La4Y2GaAs (Pm-3) by ML-DFT (r2SCAN) → K$_0$ 44 GPa
PdS$_5$ (P$\bar{3}$m1, #164) by ML-r²SCAN+rVV10 → estimated electronic band gap 0.0 eV
half-Heusler PtSbY, Au incorporated on the Sb sublattice by ML-r²SCAN with HSE06 band edges (remark: further charges may be stable) → E(0/+1) - E$_{VBM}$ 0.0 eV
scandium diboride (11$\bar{2}$0) (P6/mmm)/germanium dioxide (01$\bar{1}$1) (P3$_1$21), coincidence cell 2 by ML-r²SCAN+rVV10 (remark: this method failed a lab check) → work of separation (WoS) 3.2 J/m²